Within ML-r2SCAN+rVV10 with HSE06 band edges, an Yb3Si5(10-10) contact on MgPdF6(01-12) (remark: this method failed a lab check) is found to have an electron barrier of 0.95 eV.
P-62m TaN(10-11) on Fdd2 Sr3P4(010) was studied in ML-r2SCAN+rVV10 with HSE06 band edges (remark: this method failed a lab check), where its electron barrier equals 0.58 eV.
a Zr(10-10) contact on rhombohedral CuAlO2(01-12) was studied in ML-r2SCAN+rVV10 with HSE06 band edges (remark: this method failed a lab check), where its electron barrier equals 1.37 eV.
Within ML-r2SCAN+rVV10 with HSE06 band edges, a Pt(111) contact on CuSbS2(001) (remark: this method failed a lab check) is found to have an electron barrier of 0.74 eV.
Fm-3m Pt(111) on P63mc Al4SiC4(10-10) was studied in ML-r2SCAN+rVV10 with HSE06 band edges (remark: this method failed a lab check), where its electron barrier equals 1.06 eV.
Within ML-r2SCAN+rVV10 with HSE06 band edges, a NbAs(001) contact on CaH2(011) (remark: this method failed a lab check) is found to have an electron barrier of 0.95 eV.
Within ML-r2SCAN+rVV10 with HSE06 band edges, a Nb(110) contact on Na3As(0001) (remark: this method failed a lab check) is found to have an electron barrier of -0.36 eV.
P63/mmc Mg(0001) on C2/m As2Te3(001) was studied in ML-r2SCAN+rVV10 with HSE06 band edges (remark: this method failed a lab check), where its electron barrier equals 0.08 eV.
Within ML-r2SCAN+rVV10 with HSE06 band edges, a NbP(103) contact on Al2Ge2O7(11-1), lattice match 2 (remark: this method failed a lab check) is found to have an electron barrier of 1.45 eV.
Fm-3m Cu(110) on P63mc InN(11-20) was studied in ML-r2SCAN+rVV10 with HSE06 band edges (remark: this method failed a lab check), where its electron barrier equals -0.65 eV.
a Ti2GaC(10-10) contact on rhombohedral CuAlO2(01-12) was studied in ML-r2SCAN+rVV10 with HSE06 band edges (remark: this method failed a lab check), where its electron barrier equals 1.40 eV.
a Ni3Se2(01-12) contact on Mg2NF(101) was studied in ML-r2SCAN+rVV10 with HSE06 band edges (remark: this method failed a lab check), where its electron barrier equals 2.34 eV.
P4/mmm NbRu(110) on Pbcn CaB2O4(001) was studied in ML-r2SCAN+rVV10 with HSE06 band edges (remark: this method failed a lab check), where its electron barrier equals 2.41 eV.
Within ML-r2SCAN+rVV10 with HSE06 band edges, a SrGa4(112) contact on Ba2ZrO4(001), lattice match 2 (remark: this method failed a lab check) is found to have an electron barrier of 1.13 eV.
Pm-3m RuAl(110) on P-3m1 SrMg2Sb2(10-11), fit 2 was studied in ML-r2SCAN+rVV10 with HSE06 band edges (remark: this method failed a lab check), where its electron barrier equals 0.46 eV.
I4/mmm NbPd3(001) on P4/nmm BaHCl(001) was studied in ML-r2SCAN+rVV10 with HSE06 band edges (remark: this method failed a lab check), where its electron barrier equals 1.36 eV.